# Learned estimates of DFT results

We ran ML-r2SCAN on Cs3RhCl6 [Fm-3m] and found that its energy separation between the two highest valence bands is 0.00 eV.